Values estimated by a neural network (not first-principles results)

## interface of AlAs0.0625Sb0.9375 with Al0.0625Ga0.9375Sb on a (001) Hg0.125Cd0.875Se substrate
ML-HSE06+SOC results
remark: this method failed a lab check
Ev(AlAs0.0625Sb0.9375) - Ev(Al0.0625Ga0.9375Sb): -0.5 eV

## interface of ZnS0.1875Te0.8125 with In0.5Al0.25Ga0.25P on a (001) GaAs substrate
ML-HSE06+SOC results
remark: this method failed a lab check
Ev(ZnS0.1875Te0.8125) - Ev(In0.5Al0.25Ga0.25P): 0.7 eV

## interface of Al0.625Ga0.375As with ZnS0.4375Te0.5625 on a (110) Ge substrate
ML-HSE06+SOC results
remark: this method failed a lab check
Ev(Al0.625Ga0.375As) - Ev(ZnS0.4375Te0.5625): 0.1 eV

## interface of In0.625Al0.375As0.3125P0.6875 with GaAs on a (001) GaAs substrate
ML-HSE06+SOC results
remark: this method failed a lab check
Ev(In0.625Al0.375As0.3125P0.6875) - Ev(GaAs): -0.4 eV

## interface of Al0.875Ga0.125As with In0.1875Ga0.8125P on a (110) AlAs0.125P0.875 substrate
ML-HSE06+SOC results
remark: this method failed a lab check
Ev(Al0.875Ga0.125As) - Ev(In0.1875Ga0.8125P): 0.1 eV

## Ge0.875Sn0.125/Si0.21875Ge0.6875Sn0.09375 on Si0.25Ge0.75(001)
ML-HSE06+SOC results
remark: this method failed a lab check
Ev(Ge0.875Sn0.125) - Ev(Si0.21875Ge0.6875Sn0.09375): 0.3 eV

## In0.3125Al0.6875N/Mg0.1875Cd0.0625Zn0.75O on In0.25Ga0.75N(0001)
ML-HSE06+SOC results
remark: this method failed a lab check
Ev(In0.3125Al0.6875N) - Ev(Mg0.1875Cd0.0625Zn0.75O): 0.0 eV

## interface of Zn0.8125Cd0.0625Mg0.125Te with In0.6875Al0.25Ga0.0625As on a (001) InAs substrate
ML-HSE06+SOC results
remark: this method failed a lab check
Ev(Zn0.8125Cd0.0625Mg0.125Te) - Ev(In0.6875Al0.25Ga0.0625As): -0.1 eV

## Si0.96875Sn0.03125/Al0.75Ga0.25As on Ge0.9Sn0.1(001)
ML-HSE06+SOC results
remark: this method failed a lab check
Ev(Si0.96875Sn0.03125) - Ev(Al0.75Ga0.25As): 0.4 eV

## GaAs/In0.1875Ga0.8125As0.25P0.75 on GaAs(110)
ML-HSE06+SOC results
remark: this method failed a lab check
Ev(GaAs) - Ev(In0.1875Ga0.8125As0.25P0.75): 0.3 eV

## interface of Al0.8125Ga0.1875P with InP on a (110) In0.5625Ga0.4375Sb substrate
ML-HSE06+SOC results
remark: this method failed a lab check
Ev(Al0.8125Ga0.1875P) - Ev(InP): 0.0 eV

## interface of Si0.125Ge0.875 with In0.875Al0.125P on a (110) GaAs substrate
ML-HSE06+SOC results
remark: this method failed a lab check
Ev(Si0.125Ge0.875) - Ev(In0.875Al0.125P): 0.8 eV

## In0.125Al0.375Ga0.5N/In0.1875Al0.6875Ga0.125N on Al0.1875Ga0.8125N(0001)
ML-HSE06+SOC results
remark: this method failed a lab check
Ev(In0.125Al0.375Ga0.5N) - Ev(In0.1875Al0.6875Ga0.125N): 0.2 eV

## interface of In0.5Ga0.5As with InAs on a (001) InAs substrate
ML-HSE06+SOC results
remark: this method failed a lab check
Ev(In0.5Ga0.5As) - Ev(InAs): 0.2 eV

## interface of Ni0.3125Sn0.6875 with Si0.78125Ge0.21875 on a (001) Si0.25Ge0.75 substrate
ML-HSE06+SOC results
remark: this method failed a lab check
Ev(Ni0.3125Sn0.6875) - Ev(Si0.78125Ge0.21875): 0.4 eV

## interface of In0.5625Al0.4375P with Si0.875Ge0.125 on a (110) Ge substrate
ML-HSE06+SOC results
remark: this method failed a lab check
Ev(In0.5625Al0.4375P) - Ev(Si0.875Ge0.125): -0.6 eV

## interface of In0.125Ga0.875As0.875P0.125 with In0.25Al0.75P on a (001) AlP substrate
ML-HSE06+SOC results
remark: this method failed a lab check
Ev(In0.125Ga0.875As0.875P0.125) - Ev(In0.25Al0.75P): 1.0 eV

## interface of In0.125Al0.875As0.0625Sb0.9375 with In0.75Al0.25As on a (001) GaSb substrate
ML-HSE06+SOC results
remark: this method failed a lab check
Ev(In0.125Al0.875As0.0625Sb0.9375) - Ev(In0.75Al0.25As): 0.3 eV

## interface of Zn0.3125Cd0.6875Se with InP on a (110) InAs0.4375P0.5625 substrate
ML-HSE06+SOC results
remark: this method failed a lab check
Ev(Zn0.3125Cd0.6875Se) - Ev(InP): -0.4 eV

## interface of In0.375Ga0.625As0.4375P0.5625 with In0.3125Al0.6875As0.4375P0.5625 on a (001) AlAs substrate
ML-HSE06+SOC results
remark: this method failed a lab check
Ev(In0.375Ga0.625As0.4375P0.5625) - Ev(In0.3125Al0.6875As0.4375P0.5625): 0.4 eV

## GaP0.4375Sb0.5625/Al0.625Ga0.375As on GaAs(110)
ML-HSE06+SOC results
remark: this method failed a lab check
Ev(GaP0.4375Sb0.5625) - Ev(Al0.625Ga0.375As): 0.9 eV

## interface of Hg0.5625Mg0.4375S with AlAs0.25Sb0.75 on a (001) InP substrate
ML-HSE06+SOC results
remark: this method failed a lab check
Ev(Hg0.5625Mg0.4375S) - Ev(AlAs0.25Sb0.75): -1.5 eV

## interface of ZnS0.5Te0.5 with AlAs0.875P0.125 on a (001) GaAs substrate
ML-HSE06+SOC results
remark: this method failed a lab check
Ev(ZnS0.5Te0.5) - Ev(AlAs0.875P0.125): 0.2 eV

## In0.375Ga0.625As0.8125Sb0.1875/Zn0.6875Cd0.3125Se0.25Te0.75 on InP(001)
ML-HSE06+SOC results
remark: this method failed a lab check
Ev(In0.375Ga0.625As0.8125Sb0.1875) - Ev(Zn0.6875Cd0.3125Se0.25Te0.75): 0.2 eV